* Au2NbSbS4 (space group P2/c, #13): ML-r²SCAN elastic shear modulus 21.4 GPa
* Mg3P (space group Pnma, #62): ML-PBEsol elastic shear modulus 25.0 GPa
* La6Zn8Co7Ni (space group I-43m, #217): ML-r²SCAN elastic shear modulus 26.4 GPa
* Sc4Ge3WN8 (space group Pmmn): ML-r²SCAN elastic shear modulus 114 GPa
* Zr2AlTe3S3 (space group P-3m1): ML-r²SCAN+rVV10 elastic shear modulus 15.1 GPa
* Nb2Tc4B7N (space group Immm, #71): ML-r²SCAN elastic shear modulus 192 GPa
* Sc2AsS (space group P6_3/mmc, #194): ML-r²SCAN elastic shear modulus 65 GPa
* Ba2SrYNiPdRh2 (space group P4/nmm): ML-r²SCAN+rVV10 elastic shear modulus 18.1 GPa
* MgAl2Se4 (space group P3m1, #156): ML-r²SCAN elastic shear modulus 17.5 GPa
* Sc6Fe12Co3SiB9 (space group Cm, #8): ML-r²SCAN elastic shear modulus 107 GPa
* ErPd3S4 (space group Pm-3n, #223): ML-r²SCAN+D4 elastic shear modulus 28.7 GPa
* Sr3La2ScGa6Cu3 (space group P3m1, #156): ML-r²SCAN elastic shear modulus 27.0 GPa
* Y2Sc4Si6O21 (space group C2, #5): ML-r²SCAN elastic shear modulus 71 GPa
* Ru3P4 (space group C2/c, #15): ML-r²SCAN elastic shear modulus 124 GPa
* junitoite (CaZn2Si2O7·H2O): ML-r²SCAN elastic shear modulus 40.3 GPa
* Hf8ZrAlAuC6 (space group P-3m1, #164): ML-r²SCAN elastic shear modulus 111 GPa